Within ML-r2SCAN+rVV10, orthorhombic Mo₂W₅Te₁₄ (Ama2) (calculated at 300 K) is found to have an isotopically pure lattice thermal conductivity of 8.4 W/(m K). monoclinic HgP₄ (P2₁/c) (calculated at 300 K) was studied in ML-r²SCAN, where its isotopically pure lattice thermal conductivity equals 1.00 W/(m K). Within ML-r²SCAN, cubic Bi₃AlB₁₂O₂₄ (I4̄3m) (calculated at 300 K) is found to have an isotopically pure lattice thermal conductivity of 2.90 W/(m K). Within ML-r2SCAN+rVV10, K2Ge3Mo3Se3S3 (P-3) is found to have a mean lattice thermal conductivity with one isotope of each element at 300 K by the Boltzmann equation in r2SCAN of 4.3 W/(m K). Within ML-r2SCAN+U, orthorhombic Zr₂CuO₅ (P2₁2₁2₁) (calculated at 300 K) is found to have an isotopically pure lattice thermal conductivity of 3.6 W/(m K). Within ML-r²SCAN, rhombohedral ZnLi₂SeS (R3m) (temperature: 300) is found to have a mean lattice thermal conductivity with one isotope of each element at 300 K by the Boltzmann equation in r2SCAN of 8.9 W/(m K). triclinic MgK₆Te₄ (P1) (calculated at 300 K) was studied in ML-r2SCAN+rVV10, where its isotopically pure lattice thermal conductivity equals 0.51 W/(m K). Ca3MgPb2O6 (Pmn21) (at 300 K) was studied in ML-r²SCAN, where its isotopically pure lattice thermal conductivity equals 3.4 W/(m K). Within ML-r2SCAN+rVV10, orthorhombic Mg₄CdTe₄S (Imm2) (calculated at 300 K) is found to have an isotopically pure lattice thermal conductivity of 5.3 W/(m K). Within ML-r2SCAN+U, cubic MnFe₆O₈ (Fm3̄m) (calculated at 300 K) is found to have an isotopically pure lattice thermal conductivity of 9.2 W/(m K). Within ML-r²SCAN, NaCd2CaHf3TaO12 (C2) (temperature: 300) is found to have a mean lattice thermal conductivity with one isotope of each element at 300 K by the Boltzmann equation in r2SCAN of 2.04 W/(m K). tetragonal Be₂TeSe (I4̄2d) (temperature: 300) was studied in ML-r²SCAN, where its mean lattice thermal conductivity with one isotope of each element at 300 K by the Boltzmann equation in r2SCAN equals 59 W/(m K). Within ML-r2SCAN+rVV10, cubic KTeI (F4̄3m) (temperature: 300) is found to have a mean lattice thermal conductivity with one isotope of each element at 300 K by the Boltzmann equation in r2SCAN of 0.52 W/(m K). orthorhombic BaSi₆ON₈ (Imm2) (temperature: 300) was studied in ML-r²SCAN, where its mean lattice thermal conductivity with one isotope of each element at 300 K by the Boltzmann equation in r2SCAN equals 15.2 W/(m K). tetragonal Ac₂GdKO₄I₂ (P4/mmm) (temperature: 300) was studied in ML-r²SCAN, where its mean lattice thermal conductivity with one isotope of each element at 300 K by the Boltzmann equation in r2SCAN equals 3.15 W/(m K). Within ML-r²SCAN, tetragonal Na₂C₂ (I4₁/acd) (calculated at 300 K) is found to have an isotopically pure lattice thermal conductivity of 3.02 W/(m K).